Formula, Space group, Case, Functional, Result
Mn3 Ni1 P2, "Pmc21, no. 26", (112) surface plane, ML-RPBE, Ead of N using RPBE -0.4 eV
C2 N1 Zr3, "Immm, no. 71", (010) surface plane, ML-RPBE, Ead of H using RPBE -0.2 eV
Cu1 In2 Sc1, "I4/mmm, no. 139", (001) surface plane, ML-r²SCAN, E_ads(H) from r2SCAN -0.2 eV
Ga1 Mg2 Sr1, "Cmcm, no. 63", (170) surface plane, ML-RPBE, Ead of C using RPBE 2.9 eV
Ge3 Mo2 Ni1, "C2/m, no. 12", (221) surface plane, ML-r²SCAN, E_ads(H) from r2SCAN -0.6 eV
Mn1 S6 Ta3, "P6322, no. 182", (0001) surface plane, an ML model of the study of adsorption in HSE06+D4 (starting from r2SCAN's structures), ΔE_ads of S (HSE06-D4) -0.2 eV
In2 Rh1 Si3 Sn3 V12, "P-62m, no. 189", (10-11) surface plane, ML-RPBE, Ead of N using RPBE -1.8 eV
Al2ZnCdIn2S8, I-4, (110) surface, ML-r²SCAN, E_ads of OH (r2SCAN) 0.2 eV